Estimates for ideal, clean interfaces

Zr₅Te₄(100) covered by MnIr(110) / ML-estimated r²SCAN+rVV10 / separation work: 2.31 J/m2
BaHBr(001) covered by GeS(100) / ML-estimated r²SCAN+rVV10 / separation work: 0.25 J/m2